{"compound": "NiV", "space_group": "Pm-3m", "method": "ML-r²SCAN", "largest atomic moment [μB]": 1.05}
{"compound": "Mo6GaAlSe12", "space_group": "P-1", "method": "ML-r²SCAN", "largest atomic moment [μB]": 0.361}
{"compound": "Ge2MnFe3", "space_group": "R-3m", "method": "ML-r²SCAN", "largest atomic moment [μB]": 3.28}
{"compound": "Cr3Ba4F20", "space_group": "Cc", "method": "ML-r²SCAN", "largest atomic moment [μB]": 1.68}
{"compound": "CaCrCoPdP3", "space_group": "P21/m", "method": "ML-r²SCAN", "largest atomic moment [μB]": 2.51}
{"compound": "HfCuO3", "space_group": "P-1", "method": "ML-r²SCAN", "largest atomic moment [μB]": 0.61}
{"compound": "NiCoSi", "space_group": "C2/m", "method": "ML-r²SCAN", "largest atomic moment [μB]": 1.21}
{"compound": "V9Ti4O27", "space_group": "P2_12_12_1", "method": "ML-r²SCAN+U", "largest atomic moment [μB]": 0.86}